Estimated by a model fitted to DFT

When Cd on In's site next to Mo on In's site in bixbyite In2O3 (Ia-3) is calculated with ML-estimated HSE06, the complex binding energy ((Cd_In-Mo_In)⁺² formed from Cd_In⁻¹ + Mo_In⁺³, energy released on pairing) is 1.36 eV.
We ran estimated HSE06 on a complex of a Mg dopant on a Ge site and a Ga dopant on a Ge site in alpha-quartz germanium dioxide and found that its complex binding energy ((Ga_Ge-Mg_Ge)⁰ formed from Ga_Ge⁰ + Mg_Ge⁰, energy released on pairing) is 1.49 eV.
When Cd on Zr's site next to interstitial Zr in HfZrO4 (Pc) (an ordered alloy) is calculated with ML-predicted HSE06, the complex binding energy ((Cd_Zr-Zrᵢ)⁻² formed from Cd_Zr⁻² + Zrᵢ⁰, energy released on pairing) is 0.98 eV.
We ran ML-predicted HSE06 on a complex of a La dopant on a Hf site and an In dopant on a Hf site in monoclinic hafnium oxide and found that its complex binding energy ((In_Hf-La_Hf)⁰ formed from In_Hf⁰ + La_Hf⁰, energy released on pairing) is 1.25 eV.